formula & symmetry & system & functional & result \\
\hline
CaCo$_{4}$Si$_{2}$O$_{11}$ & P2$_{1}$, #4 & - & ML-HSE06 with spin-orbit coupling & estimated band gap 2.72 eV \\
Cr$_{2}$Re$_{3}$Ge & P6$_{3}$/mmc, #194 & - & ML-r2SCAN & phonon-limited resistivity at 300 K 69 μΩ cm \\
Cu$_{5}$Cd$_{4}$U$_{3}$O$_{18}$ & C2/c, #15 & neutral missing oxygen atom, at the O-rich extreme & ML-r2SCAN & formation energy 2.18 eV \\
Sc2Zr17C6Ga3Si25N4 & Amm2 & (211) surface & an ML model of the study of adsorption in HSE06 (starting from r2SCAN's structures) & adsorption energy of H by HSE06 -0.90 eV \\